Estimates for ideal, clean interfaces

| Crystal | Method | Remark | W_sep [J/m^2] |
|---|---|---|---|
| P21/c NdSe2(100) on Fm-3m PbS(100) | ML-predicted r2SCAN+rVV10 | - | 0.83 |
| cubic LiZn(100) on orthorhombic nickel monosilicide (111) | ML-predicted r2SCAN+rVV10 | - | 2.63 |
| fcc platinum(110) on cubic copper tantalum selenide (110) | ML-predicted r2SCAN+rVV10 | this method failed a lab check: work of separation | 2.11 |
| CsCl-type HoHg(100) on monoclinic tantalum diantimonide (10-1) | ML-predicted r2SCAN+rVV10 | - | 2.45 |